Estimates for ideal, clean interfaces

According to ML-estimated r²SCAN+rVV10, Fm-3m InTe(100) on R-3m Ba3Nb2O8(0001) (remark: this method failed a lab check: work of separation) has a work of separation per unit area of 0.31 J/m2.
According to ML-estimated r²SCAN+rVV10, CuS₂ (110) with a Pt (100) overlayer has a work of separation per unit area of 2.63 J/m2.
According to ML-estimated r²SCAN+rVV10, NbAs₂ (20-1) with a LuS (100) overlayer has a work of separation per unit area of 2.05 J/m2.
At the ML-estimated r²SCAN+rVV10 level, Pmc21 AlInN2(010) [wurtzite (10-10)] on R-3c IrF3(01-12) shows a work of separation per unit area of 1.7 J/m2.
At the ML-estimated r²SCAN+rVV10 level, Fm-3m Al(111) on R-3c AlF3(10-14) (remark: this method failed a lab check: work of separation) shows a work of separation per unit area of 0.34 J/m2.
According to ML-estimated r²SCAN+rVV10, rhombohedral BaTiO₃ (11-20) with a Co₂MnSn (110) overlayer (remark: this method failed a lab check: work of separation) has a work of separation per unit area of 1.61 J/m2.
According to ML-estimated r²SCAN+rVV10, Nb (110) with a RuO₂ (100) overlayer has a work of separation per unit area of 4.91 J/m2.
At the ML-estimated r²SCAN+rVV10 level, Fm-3m ThSe(100) on P6/mmm NbAu2(10-11) shows a work of separation per unit area of 2.3 J/m2.
At the ML-estimated r²SCAN+rVV10 level, YSi (001) with a Mg (10-10) overlayer shows a work of separation per unit area of 1.56 J/m2.
According to ML-estimated r²SCAN+rVV10, InAs (111)A with a Mg (0001) overlayer (remark: this method failed a lab check: work of separation) has a work of separation per unit area of 1.13 J/m2.
At the ML-estimated r²SCAN+rVV10 level, KMgF₃ (100) with a TbZn (100) overlayer (remark: this method failed a lab check: work of separation) shows a work of separation per unit area of 0.9 J/m2.
At the ML-estimated r²SCAN+rVV10 level, LaMg (100) with an AlTi₄N₃ (0001) overlayer shows a work of separation per unit area of 2.39 J/m2.
According to ML-estimated r²SCAN+rVV10, Fm-3m Cs2ZrCl6(100) on P43212 ZnP2(001) has a work of separation per unit area of 0.21 J/m2.
At the ML-estimated r²SCAN+rVV10 level, K₂PtCl₆ (111) with a trigonal La₂O₃ (0001) overlayer shows a work of separation per unit area of 0.77 J/m2.
According to ML-estimated r²SCAN+rVV10, Nb₃Sn (100) with a TiSe (10-10) overlayer has a work of separation per unit area of 2.25 J/m2.
According to ML-estimated r²SCAN+rVV10, TaNi₃ (010) with a Nb₄N₅ (100) overlayer has a work of separation per unit area of 3.26 J/m2.